Estimates, from a fitted model

Columns: ML-estimated thermal conductivity [W/mK]; ML-estimated enthalpy of formation [eV per atom]; ML-estimated atomic volume [Å³ per atom]; ML-estimated Debye θ [K]; ML-estimated modulus of compression [GPa]
YCaSb (F-43m) is 5.0 -0.98 29.6 267 51
TiSbRu is 11.7 -0.54 18.84 298 143
cubic La₂Ge₂S₇ (Fd3̄m) is 1.13 -1.42 24.0 268 49.0
GdMg2Bi2 is 4.38 -0.63 29.8 207 40.4
AsS₀.₆Se₀.₄ is 1.11 -0.16 25.4 165 13.0
Al2GeO5 is 8.5 -2.93 10.66 723 155
B3Te3As2P3 is 6.8 -0.13 19.52 284 43.7
Ga₁.₆₂Sb₀.₃₈S₀.₁₅ is 6.0 -0.14 22.4 225 51
Ag₉Bi₂SbSe₉ is 0.196 -0.19 24.1 126 32.3
Ba₉Ag₆Ge₅Se₁₂S₁₀ is 0.51 -1.28 26.5 213 42.9
Zr₀.₈Ti₀.₂CoSb is 11.6 -0.76 18.27 394 133
AlBi₂S is 7.1 -0.40 28.0 142 33.4
Ca₄Tm₆O₁₃ is 2.32 -3.70 14.02 417 125
Mn₉Sn₃Si₂O₇ is 3.65 -1.34 14.18 339 77
SrRb₆ZnBi₄Cl₂₂ is 0.357 -1.65 30.8 157 16.8
BaBi₂Se₄ is 0.61 -0.87 30.4 169 35.2
trigonal KAl(MoO₄)₂ (P3̄m1) is 3.04 -2.36 15.71 344 33.4
Cd₀.₈₄Be₀.₀₄Mg₀.₁₂S₀.₂Se₀.₈ is 2.02 -0.81 26.5 195 55
SeI is 0.96 0.02 35.6 116 9.6
CdCCl₄Br₂ is 0.80 -0.66 27.8 135 10.7
Ag₂Pd₃Se is 13.9 -0.17 16.45 199 115
TlP₃Se₂S₁₂ is 1.07 -0.21 26.0 184 14.0
NaIr₂Br₇ is 1.01 -0.67 27.4 128 19.3
chromium diarsenide is 6.4 -0.22 16.08 431 121
Ho₀.₁₆₈Zr₀.₉₅₂Ir₀.₉₈Sb₀.₉ is 3.61 -1.03 20.4 279 159
monoclinic Y₈S₃ (C2/m) is 4.74 -1.26 25.9 289 65
K₄PbCl₆ is 0.69 -1.92 30.4 182 16.3
Ta₁.₁₂₈S₀.₀₂Se₁.₉₈ is 3.01 -0.90 21.3 201 53
Ta2AlSn is 17.6 -0.17 18.23 261 156
magnesium germanium phosphide is 21.5 -0.41 21.9 400 71
Y0.99Fe0.01VO4 (I41/amd) is 9.9 -3.19 13.29 472 134
BeGeAs₂ is 37.1 -0.21 19.59 410 78